Compound & Method & Interface energy [J m-2] \\
\hline
α-FeSi₂ contact to GaSb(110) & ML-DFT-r2SCAN & 1.64 \\
Nb₆C₅ contact to GaSb(001) & ML-DFT-r2SCAN & 1.35 \\